Machine-learning estimates for real and hypothetical materials (not first-principles results).

With ML-r2SCAN+rVV10, we obtain for P8H6O4S2Se (P-1) a CBM effective mass of 2.32 mₑ.

Calculations on Y2Zn2S5 (P-4m2, No. 115) with ML-DFT (r2SCAN) yield a CBM effective mass of 0.41 mₑ.

With ML-DFT (r2SCAN), we obtain for Cs3KRh4Pb2O12 (P-1) a CBM effective mass of 3.2 mₑ.

With ML-r2SCAN+rVV10, we obtain for Co2Ge3Te3 (P-1, No. 2) a CBM effective mass of 1.09 mₑ.

Calculations on Ag3TeBr (P213, No. 198) with ML-r2SCAN+rVV10 yield a CBM effective mass of 0.202 mₑ.

With ML-HSE06 with spin-orbit coupling where it matters, over all directions, we obtain for Sr2BiInSe5 (Cmc21, No. 36) a CBM effective mass of 0.273 mₑ.

Calculations on Cu2NiPSO3 (P-1, No. 2) with ML-DFT (r2SCAN) yield a CBM effective mass of 4.4 mₑ.

Calculations on K2Zr(IO3)6 (R-3) with ML-r2SCAN+U yield a CBM effective mass of 2.46 mₑ.

With ML-r2SCAN+rVV10, we obtain for Fr3VSe4 (P-421c, No. 114) a CBM effective mass of 2.9 mₑ.

Calculations on Ca2Sn3Si3O11 (P-6, No. 174) with ML-r2SCAN+rVV10 yield a CBM effective mass of 1.12 mₑ.

With ML-r2SCAN+U, we obtain for CeTlFeAg3F13 (P21/m, No. 11) a CBM effective mass of 14.0 mₑ.

Calculations on KDyGe2Mo2Se12 (C2, No. 5) with ML-r2SCAN+rVV10 yield a CBM effective mass of 1.45 mₑ.

With ML-DFT (r2SCAN), we obtain for SrPdWO6 (P312, No. 149) a CBM effective mass of 3.5 mₑ.

Calculations on C6H4As2Se (P21/c, No. 14) with ML-r2SCAN+rVV10 yield a CBM effective mass of 2.03 mₑ.

Calculations on Ge2ZnCl6 (P21/c, No. 14) with ML-r2SCAN+U+rVV10 yield a CBM effective mass of 1.46 mₑ.

With ML-DFT (r2SCAN), we obtain for Ag6BiSbTe6 (P1, No. 1) a CBM effective mass of 0.29 mₑ.

With ML-r2SCAN+rVV10, we obtain for CsKZnSe2 (Cmme, No. 67) a CBM effective mass of 0.29 mₑ.

With ML-r2SCAN+rVV10, we obtain for RbTlCu2S2 (C2/c, No. 15) a CBM effective mass of 0.44 mₑ.

With ML-DFT (r2SCAN), we obtain for KBaPdO2 (Imma, No. 74) a CBM effective mass of 7.1 mₑ.

With ML-r2SCAN+rVV10, we obtain for KNa2AcBr6 (P-31m) a CBM effective mass of 0.43 mₑ.

With ML-DFT (r2SCAN), we obtain for Ba3Mg4P2Cl2O12 (Pna21, No. 33) a CBM effective mass of 0.72 mₑ.

Calculations on Na3TlRe2Br12 (Cm, No. 8) with ML-r2SCAN+rVV10 yield a CBM effective mass of 9.2 mₑ.

Calculations on Ni2MoO5 (P1) with ML-r2SCAN+U yield a CBM effective mass of 6.0 mₑ.

With ML-DFT (r2SCAN), we obtain for K4Ba3Sb4 (Immm, No. 71) a CBM effective mass of 0.58 mₑ.